Estimates, from a fitted model

For each compound: ML-estimated direct gap [eV]; ML-estimated thermal conductivity k [W/(m K)]
SrDyAgSe₃ 2.40, 1.03
K₃ZrCl₃O₁₁ 6.35, 1.27
Sn₁.₀₃S₀.₂₅Te₀.₇₅ 0.23, 1.01
LaLu7O12 5.92, 4.62
Al1.02In1.96Ga1.02Sb0.8P3.2 1.77, 4.97
La₀.₉₆Bi₁.₀₄S₃ 1.29, 0.70
K2AgBiCl2.33I3.67 2.51, 0.313
LiBi2I7 1.92, 0.402
GeS₀.₅Te₀.₅ 1.04, 1.02
Eu₃Si₂Ag₂Se₈ 2.14, 0.79
Ge₀.₆₇Sn₀.₃₃S 1.44, 1.00
Hg₂.₈₅Cd₀.₁₅Te₂Cl₂ 2.75, 0.285
BaZn(SeO3)2 5.40, 1.36
Ge2SeO 1.71, 1.92
K₃GdBr₆ 4.92, 0.84
Cm Ge₃As₃Ir 1.07, 5.3
Mo₀.₉₉₉Nb₀.₀₀₁Se₂ 1.49, 30.5
Pb₀.₉₄Sn₀.₀₆BrCl 3.99, 0.423
Mg6B4Sb6O27 4.65, 4.40
Li2Al2SeS3 4.56, 5.1
Rb₆Sb₂P₆S₁₇ 2.66, 0.83
Sn₄TeO₃ 1.39, 1.80
Nd2AlGaP4 1.39, 2.39
Ta₂GaPO₉ 5.16, 2.73
Ta₀.₀₆P₂.₉₄N₅ 4.12, 25.6
LaHg₃As₃ 0.38, 1.09
SrErAgS₃ 2.92, 1.23
LuSCl 4.57, 3.94
O₂₃Pb₇Sr₉ 1.99, 1.48
K₂PdN₂ 1.87, 3.23
Pb₀.₄₁Sr₀.₅₉Sn₀.₉₉₅Mn₀.₀₀₅O₃ 4.02, 2.26
Ba₄Tm₆Te₁₃ 1.40, 1.03